- Rh₂Mg₃ (P4/mbm), (310) facet: ML-r²SCAN surface energy σ 1.4 J/m2
- MgBa₄Te₅ (R-3m): ML-r2SCAN and r2SCAN+rVV10 total (electronic + ionic) dielectric constant 15
- CoLa (Pm-3m), (110) facet: ML-r²SCAN surface energy σ 0.8 J/m2
- YRh2IrC (P4/mmm): ML-HSE06 estimated VBM–CBM gap 0.0 eV